Rough figures, taken from calculations and perturbed at random

Task: estimate the approximate HSE06 result for the La_Hf-Mg_Hf complex in monoclinic HfO2 (remark: the host may rearrange around La_Hf–Mg_Hf(0); the host may rearrange around La_Hf–Mg_Hf(-1)).
Answer: 0/-1 thermodynamic level (from VBM) 1.25 eV